Machine-learning estimates, not calculations

CaTiO<sub>3</sub>(001) [Pnma] covered by BaAu<sub>2</sub>P<sub>4</sub>(001) [Fddd]
functional: estimated r²SCAN+rVV10
work of separation: 0.8 J/m²

Sb<sub>2</sub>Te<sub>3</sub>(0001) [R-3m] covered by TiRu(100) [Pm-3m]
functional: estimated r²SCAN+rVV10
remark: this method failed a lab check: work of separation
work of separation: 2.5 J/m²

Ni(001) on CrB-type YSi(010)
functional: estimated r²SCAN+rVV10
remark: this method has passed no lab check, and failed one on pairs that react
work of separation: 3.2 J/m²

Ge(100) [Fd-3m] covered by Bi<sub>2</sub>O<sub>2</sub>Te(112) [I4/mmm]
functional: estimated r²SCAN+rVV10
work of separation: 0.9 J/m²

Im-3m Na(100) on Cmce Ga(111)
functional: estimated r²SCAN+rVV10
work of separation: 1.2 J/m²

ZnSnAs<sub>2</sub>(110) [I-42d] covered by CsAu(110) [Pm-3m]
functional: estimated r²SCAN+rVV10
work of separation: 0.7 J/m²

VB<sub>2</sub>(10-12) [P6/mmm] covered by YZn(110) [Pm-3m]
functional: estimated r²SCAN+rVV10
work of separation: 3.6 J/m²

CaBr<sub>2</sub>(100) [Pnnm] covered by Ir(100) [Fm-3m]
functional: estimated r²SCAN+rVV10
remark: this method failed a lab check: work of separation
work of separation: 0.9 J/m²

Pt3Sn(111) on TaC(110) (rock salt structure)
functional: estimated r²SCAN+rVV10
remark: this method has passed no lab check, and failed one on pairs that react
work of separation: 4.1 J/m²

Fe<sub>4</sub>N(100) [Pm-3m] covered by LaRh<sub>2</sub>(100) [Fd-3m]
functional: estimated r²SCAN+rVV10
work of separation: 4.1 J/m²

ScB<sub>12</sub>(110) [Fm-3m] covered by ScB<sub>2</sub>(11-20) [P6/mmm]
functional: estimated r²SCAN+rVV10
work of separation: 4.3 J/m²

Fd-3m ZrMo2(111) on Im-3m Cr(111)
functional: estimated r²SCAN+rVV10
work of separation: 4.5 J/m²

Sc(0001) on Ti-terminated tetragonal perovskite-type PbTiO<sub>3</sub>(100)
functional: estimated r²SCAN+rVV10
remark: this method failed a lab check: a work of adhesion's change between two substrates
work of separation: 3 J/m²

PtIn<sub>2</sub>(111) [Fm-3m] covered by Ti<sub>6</sub>Ge<sub>5</sub>(110) [Ibam]
functional: estimated r²SCAN+rVV10
work of separation: 1.8 J/m²

CaS(100) [Fm-3m] covered by AlInAs<sub>2</sub>(100) [P-4m2] [zincblende (110)]
functional: estimated r²SCAN+rVV10
work of separation: 0.6 J/m²

MgO(100) [Fm-3m] covered by CdBr<sub>2</sub>(0001) [P6<sub>3</sub>mc] [4H polytype]
functional: estimated r²SCAN+rVV10
work of separation: 0.2 J/m²

Ta<sub>2</sub>N(0001) [P-31m] covered by CoGa(111) [Pm-3m]
functional: estimated r²SCAN+rVV10
work of separation: 5.3 J/m²

K<sub>2</sub>UO<sub>4</sub>(001) [I4/mmm] covered by YSe(100) [Fm-3m]
functional: estimated r²SCAN+rVV10
remark: this method failed a lab check: work of separation
work of separation: 0.2 J/m²

MoTe<sub>2</sub>(0001) [P6<sub>3</sub>/mmc] covered by AlTi<sub>4</sub>N<sub>3</sub>(0001) [P6<sub>3</sub>/mmc]
functional: estimated r²SCAN+rVV10
remark: this method failed a lab check: work of separation
work of separation: 1.9 J/m²

P(010) [Cmce] covered by YPtSb(100) [F-43m]
functional: estimated r²SCAN+rVV10
work of separation: 1 J/m²

PdGa(100) [P2<sub>1</sub>3] covered by BaMoO<sub>3</sub>(100) [Pm-3m]
functional: estimated r²SCAN+rVV10
work of separation: 1.4 J/m²

Pt<sub>2</sub>Ge(10-10) [P-62m] covered by ThGe(100) [Fm-3m]
functional: estimated r²SCAN+rVV10
work of separation: 3 J/m²

YSi<sub>2</sub>(11-20) [P6/mmm] covered by AlB<sub>2</sub>(0001) [P6/mmm]
functional: estimated r²SCAN+rVV10
work of separation: 1.8 J/m²

HoTl(100) [Pm-3m] covered by Ag(110) [Fm-3m]
functional: estimated r²SCAN+rVV10
work of separation: 2.5 J/m²